Rough figures, taken from calculations and perturbed at random

We ran approximate HSE06 hybrid DFT on the (Sr_Hf + Sr_Hf) complex in m-hafnia (remark: the host may rearrange around Sr_Hf–Sr_Hf(-2); the host may rearrange around Sr_Hf(0)) and found that its binding energy Eb ((Sr_Hf–Sr_Hf)′′ from Sr_Hf′′ + Sr_Hf×, positive if bound) is 0.87 eV.

When S on C's site next to Sc on Si's site in 4H-SiC in P63mc is calculated with approximate HSE06 hybrid DFT, the binding energy Eb (neutral defects, positive if bound) is 3.2 eV.

When the (Li_Ga + Zn_Ga) complex in wurtzite gallium nitride is calculated with approximate HSE06 hybrid DFT, the binding energy Eb ((Li_Ga–Zn_Ga)′ from Li_Ga× + Zn_Ga′, positive if bound) is 0.45 eV.

We ran approximate HSE06 hybrid DFT on Zr on Ga's site next to interstitial H in beta-Ga2O3 in C2/m and found that its binding energy Eb (Fermi level in the middle of the gap, positive if bound) is -0.48 eV.

We ran approximate HSE06 hybrid DFT on Li on Al's site next to a vacancy of N in wurtzite AlN in P63mc and found that its E_CBM - E(-/2-) is 0.42 eV.

We ran approximate HSE06 hybrid DFT on Hf on Zr's site next to Ti on Zr's site in monoclinic ZrO2 in P21/c and found that its E(+/0) - E_VBM is 0.4 eV.

When Cl on O's site next to N on O's site in α-Al2O3 in R-3c is calculated with approximate HSE06 hybrid DFT (remark: the host may rearrange around Cl_O–N_O(-2); at or just beyond a band edge in HSE06), the E(0/2-) - E_VBM is 8.13 eV.

We ran approximate HSE06 hybrid DFT on the (F_O + La_Hf) complex in ordered Hf₀.₅Zr₀.₅O₂ in Pc (ordered alloy) and found that its binding energy Eb (Fermi level at the conduction band minimum, positive if bound) is 0.5 eV.